A fitted model's guesses:

CdCuSbTe<sub>3</sub> (Cm), Sb vacancy (V<sub>Sb</sub>), Δμ at the growth limit of lowest defect ΔH<sub>f</sub> | ML-r²SCAN+rVV10 with HSE06 band edges (remark: further charges may be stable) | midgap formation energy: 0.43 eV
TiTe<sub>2</sub>/WSSe monolayer (S side down) contact | ML-r²SCAN+rVV10 with HSE06 band edges (remark: this method failed a lab check) | n-type Schottky barrier: 0.96 eV
intermetallic Mg<sub>14</sub>CuSn (P-6m2) | ML-r²SCAN | bulk elastic modulus: 44.1 GPa
calcium cerium oxide (Ca<sub>2</sub>Ce<sub>7</sub>O<sub>16</sub>) (R-3), calcium–cerium anti-site defect pair, charge: 0 | ML-r²SCAN | formation energy of a pair of neighbouring anti-site defects: 0.85 eV
strontium niobium germanide (Sr<sub>2</sub>NbGe<sub>8</sub>) (Cmcm) | ML-r²SCAN | estimated bandgap: 0.00 eV
NbIn<sub>3</sub>O<sub>6</sub>Na<sub>2</sub> (P-3m1) | ML-r²SCAN | estimated bandgap: 1.27 eV
YbMn12B6 (P-4n2) | ML-r²SCAN | estimated bandgap: 0.00 eV
amorphous In12As5Se58Zr25 | ML-r²SCAN+rVV10 (remark: a learned potential made the glass) | energy of formation ΔE<sub>f</sub>: -1.01 eV per atom